All values below are estimates from a machine-learned model of what the named method would give, not calculations or measurements. Some random noise has been added.

Question: For the Sb_Se substitutional defect paired with the Co interstitial at nearest-neighbour distance in bulk 2H-WSe2 (remark: all defects neutral), what is the pair binding energy in estimated HSE06? Answer: about 1.18 eV.
The predicted neutral-pair binding energy (positive when the pair is more stable than its separate neutral parts) for Pt on the W sublattice with the V_W defect as its nearest neighbour in bulk 2H-WSe2, using estimated HSE06, is 0.6 eV.
With exchange and correlation described by estimated HSE06, the neutral-pair binding energy (positive when the pair is more stable than its separate neutral parts) for substitutional Mo on the Ga site and the Cr-on-Ga substitution in adjacent positions in the zinc-blende GaP lattice is about 0.43 eV.
Q: What is the estimated HSE06 pair dissociation energy (energy needed to split the neutral pair into isolated neutral defects) for a pair of adjacent defects in crystalline InGaZnO4, with Ga and Zn ordered in rows comprising Ba occupying one Ga site and vanadium at an interstitial site? A: 3.6 eV.
The estimated HSE06 number for the complex binding energy (sum of the two neutral formation energies minus that of the neutral pair) of the first-neighbour pair formed by a single Ge atom replacing Ga and the Si_O substitutional defect in crystalline InGaZnO4, with Ga and Zn ordered in rows is 0.9 eV.
For reference, the estimated HSE06 pair binding energy (energy of the isolated neutral defects minus that of the neutral pair) for CeO2 (Fm-3m) containing Ag at an interstitial site and one Ti atom in an interstitial position as nearest neighbours is 0.8 eV.
This section concerns a single Hf interstitial with interstitial vanadium as its nearest neighbour in β-Si3N4 (remark: all defects neutral), whose defect-pair binding energy in estimated HSE06 is about 1.68 eV.
The estimated HSE06 pairwise binding energy for the 1NN complex of the Fe_i defect with As on the O sublattice in SiO2 (P3221) (remark: all defects neutral) is about 4.7 eV.
Going by estimated HSE06, the pair stabilization energy (energy saved by combining two neutral defects into a neutral complex) for a pair of adjacent defects in θ-Al2O3 comprising Ga on the Al sublattice and the Ag_i defect should be 0.9 eV.
Applied to the nearest-neighbour pair of the Cr_i defect and one C atom in an interstitial position in zinc-blende ZnSe (remark: all defects neutral), estimated HSE06 gives the pair binding energy as about 3.7 eV.
